Compound, Space group, System, Functional, Antisite pair formation energy (nearby sites) [eV]
FePd14Al, P4/mmm, "Pd and Al on each other's sites, charge: 0", ML-DFT (r2SCAN), 0.4
Co₄Ga₆La₂Sn, "R-3m, rhombohedral", "lanthanum–gallium anti-site defect pair, charge: 0", ML-DFT (r2SCAN), 2.3
SnP, I4mm, "P and Sn on each other's sites, charge: 0", ML-DFT (r2SCAN), 1.1
Mg7Ir, Fm-3m, "Ir and Mg on each other's sites, charge: 0", ML-DFT (r2SCAN), 1.3
Au₃Bi₄Co₂RhSn₂, "P-3m1, trigonal", "rhodium–gold anti-site defect pair, charge: 0", ML-DFT (r2SCAN), 0.3
Ga₉Ni₂Si₂Ti₉, "C2, monoclinic", "gallium–nickel anti-site defect pair, charge: 0", ML-DFT (r2SCAN), 0.6
AlMn₆N₈Ti, "Cm, monoclinic", "manganese–titanium anti-site defect pair, charge: 0", ML-DFT (r2SCAN), 0.2
NiNb₂O₆ (nickel niobate), "P1, triclinic", "nickel–niobium anti-site defect pair, charge: 0", ML-DFT (r2SCAN), 1.2
OSc₃Zn, "Pm-3m, cubic", "scandium–oxygen anti-site defect pair, charge: 0", ML-DFT (r2SCAN), 7.7
BeMnRh₅RuTi₈, "R3, rhombohedral", "rhodium–ruthenium anti-site defect pair, charge: 0", ML-DFT (r2SCAN), -0.2
Ge₇O₁₆Ti, "Immm, orthorhombic", "germanium–titanium anti-site defect pair, charge: 0", ML-DFT (r2SCAN), -0.2
Co₄Hf₄Si₇, "I4/mmm, tetragonal", "hafnium–cobalt anti-site defect pair, charge: 0", ML-DFT (r2SCAN), 2.9
CaGe₃O₉Sn, "R3m, rhombohedral", "germanium–tin anti-site defect pair, charge: 0", ML-DFT (r2SCAN), -0.2
Bi₂Pt₃Sb, "Cmcm, orthorhombic", "platinum–antimony anti-site defect pair, charge: 0", ML-DFT (r2SCAN), 2.3
Au₃La₃Mg₂Tl, "Amm2, orthorhombic", "magnesium–thallium anti-site defect pair, charge: 0", ML-DFT (r2SCAN), 0.2
Sr3PbO4, Pm-3m, "Sr and Pb on each other's sites, charge: 0", ML-DFT (r2SCAN), -0.2
LiPa₂RbS₅, "I4/mcm, tetragonal", "rubidium–protactinium anti-site defect pair, charge: 0", ML-r²SCAN+rVV10, 3.1
Al₃HfSi₆Y₅, "Imm2, orthorhombic", "silicon–yttrium anti-site defect pair, charge: 0", ML-DFT (r2SCAN), 4.4
BeGaGe₆Mn₃Ti₃, "Pm-3m, cubic", "gallium–manganese anti-site defect pair, charge: 0", ML-DFT (r2SCAN), 1.0
La₆MoO₁₂, "R-3, rhombohedral", "molybdenum–lanthanum anti-site defect pair, charge: 0", ML-DFT (r2SCAN), 2.1
La4ThSb5, I4/m, "Th and Sb on each other's sites, charge: 0", ML-DFT (r2SCAN), 4.2
AgGaO₂ (silver gallium oxide), "P6₃/mmc, hexagonal", "silver–gallium anti-site defect pair, charge: 0", ML-DFT (r2SCAN), 5.6
PaRb₂Se₆Y₂, "C2/m, monoclinic", "protactinium–yttrium anti-site defect pair, charge: 0", ML-r²SCAN+rVV10, 0.1
LaPd₆Sn, "P4/mmm, tetragonal", "lanthanum–tin anti-site defect pair, charge: 0", ML-DFT (r2SCAN), 0.4
Cu₁₀FeMo₃S₂₂Zn₄, "P-62m, hexagonal", "copper–zinc anti-site defect pair, charge: 0", ML-DFT (r2SCAN), 0.1
P₁₂Ru₄Y, "Im-3, cubic", "ruthenium–phosphorus anti-site defect pair, charge: 0", ML-DFT (r2SCAN), 3.8
AlGa₇O₁₂, "P-1, triclinic", "gallium–aluminum anti-site defect pair, charge: 0", ML-DFT (r2SCAN), 0.0
C₂Pd₃, "Cmcm, orthorhombic", "palladium–carbon anti-site defect pair, charge: 0", ML-DFT (r2SCAN), 3.0
As₂Cu₆MnPd₄Ti₈, "Imm2, orthorhombic", "manganese–copper anti-site defect pair, charge: 0", ML-DFT (r2SCAN), -0.1
AuBa₂Zn, "Amm2, orthorhombic", "gold–barium anti-site defect pair, charge: 0", ML-DFT (r2SCAN), 2.3
YNbO4, C2/c, "Nb and Y on each other's sites, charge: 0", ML-DFT (r2SCAN), 2.7
Ga₃Ho₂Si, "Pmm2, orthorhombic", "holmium–silicon anti-site defect pair, charge: 0", ML-DFT (r2SCAN), 3.9